# Learned estimates of DFT results for real and hypothetical materials (not first-principles results)

Formula	Symmetry	Functional	Cohesive energy [eV/atom]
Fe5Rh2B4	#69	ML-DFT-r2SCAN	5.53
Ni3Pd4Zn	#141	ML-DFT-r2SCAN	4.11
Ag2Co8CsB4As2	#123	ML-DFT-r2SCAN	4.47
Co4TlRbSe6	#63	ML-r2SCAN+rVV10	3.74
BiPt2Y2Sb	#136	ML-DFT-r2SCAN	5.27
LiCs3O2	P-1	ML-DFT-r2SCAN	2.87
HfCu2Ba2S5	#12	ML-DFT-r2SCAN	4.96
Pd5Se8	#216	ML-DFT-r2SCAN	3.46
RbAgY2Br8	P-3	ML-r2SCAN+rVV10	3.86
In2Zn12CaCs	#150	ML-r2SCAN+rVV10	1.82
Ba2MgFe6Al	R-3m	ML-DFT-r2SCAN	3.56
Co5AcSi2B4	#141	ML-DFT-r2SCAN	5.51